Surrogate-model predictions

[ML-estimated r2SCAN] GaP (space group F-43m), Pt migration by the interstitial mechanism, zinc-blende, charge 0: kinetic barrier to long-range diffusion = 0.7 eV
[surrogate r2SCAN] TiO2, +1 state of Cr(i), anatase: activation energy for migration = 0.97 eV
[surrogate HSE06] monoclinic HfO2, F_O substitutional defect in the first coordination shell of one Fe atom in place of a host Hf atom (remark: shallow levels aren't counted): transition level for +2/+1 relative to the VBM = 0.42 eV
[estimated HSE06] bixbyite Y2O3, Ca on Y's site next to Te on O's site (remark: shallow levels aren't counted): ε(+1/-1) above the valence band maximum = 2.11 eV